crystal	symmetry	method	static electronic birefringence
Cs2Tl2SnCl6	C2/m	ML-r2SCAN+rVV10 shifted to the HSE06 gap	0.05
Ba2HClO6	Cm, No. 8	ML-r2SCAN shifted to the HSE06 gap	0.05
C18H34MgBr4O14	P-1, No. 2	ML-r2SCAN+rVV10 shifted to the HSE06 gap	0.13
Mg9Sn3Se8Br8	C2/m, No. 12	ML-r2SCAN shifted to the HSE06 gap + spin-orbit coupling	0.20